# Approximate values from a learned model for known or invented materials (not simulated directly)

| Compound | Theory | Remark | Total dielectric constant (electronic + ionic) |
|---|---|---|---|
| a-Ti₁₂.₂Ta₈.₃Al₆.₆Zr₆O₆₆.₉ | ML-r2SCAN | a learned potential made the glass | 20.3 |
| a-Si₂₃.₁La₉.₇Sr₃.₂O₆₄ | ML-r2SCAN | a learned potential made the glass | 9.8 |
| a-Sn₂₁.₁Zn₁₃.₁In₄.₂O₆₁.₆ | ML-r2SCAN | a learned potential made the glass | 14.8 |
| amorphous La46Ba26Si20Ti8 oxynitride with 22% N | ML-r2SCAN | a learned potential made the glass | 19.8 |
| a-Hf₂₉.₄Na₄Mg₂.₉O₆₃.₇ | ML-r2SCAN | a learned potential made the glass | 17.6 |
| a-Al₂₅Si₇Ta₄.₈O₆₃.₃ | ML-r2SCAN | a learned potential made the glass | 8.4 |
| a-Nb₁₃.₁Ge₁₁.₂Hf₆.₉O₆₈.₈ | ML-r2SCAN | a learned potential made the glass | 13.3 |
| a-Al₁₈.₉Nb₉.₁Ti₇O₆₅ | ML-r2SCAN | a learned potential made the glass | 15.6 |